Neural-network predictions for real and hypothetical materials:

compound & symmetry & theory & mean electron mass [m_e] \\
\hline
LaCo$_2$InS$_4$ & No. 164 & ML-r²SCAN & 1.81 \\
K$_2$MnS$_2$ & No. 72 & ML-r2SCAN+rVV10 & 0.47 \\
GdBi$_3$O$_4$Cl$_4$ & No. 25 & ML-r2SCAN+rVV10 & 0.41 \\
YbY$_7$O$_{12}$ & No. 15 & ML-r²SCAN & 41 \\